Rough figures, taken from calculations and perturbed at random

When a nearest-neighbor W_Hf–La_Zr pair in monoclinic ordered Hf0.5Zr0.5O2 (Pc) (ordered alloy) is calculated with approximate HSE (remark: La_Zr–W_Hf(-7) may not be converged; some electrons of La_Zr–W_Hf(-7) may be the host's own; the host may rearrange around La_Zr–W_Hf(-7); some electrons of W_Hf(-6) may be the host's own; W_Hf(-6) may not be converged; the host may rearrange around W_Hf(-6)), the association energy for Fermi level at the conduction band minimum (positive if bound) is -0.34 eV. We ran approximate HSE on a nearest-neighbor W_Hf–Ca_Hf pair in m-HfO2 and found that its association energy for (Ca_Hf-W_Hf) (q = 0) from Ca_Hf (q = -2) + W_Hf (q = +2) (positive if bound) is 1.06 eV. We ran approximate HSE on a nearest-neighbor Ge_Ga–F_O pair in beta-Ga2O3 (C2/m) and found that its association energy for (F_O-Ge_Ga) (q = 0) from F_O (q = +1) + Ge_Ga (q = +1) + 2 e⁻ (positive if bound) is 0.69 eV. When a nearest-neighbor S_C–C_Si pair in 4H-SiC is calculated with approximate HSE (remark: C_Si–S_C(+2) can rearrange into a lower defect; C_Si–S_C can rearrange into a lower defect), the association energy for (C_Si-S_C) (q = +2) from C_Si (q = 0) + S_C (q = +2) (positive if bound) is 0.94 eV.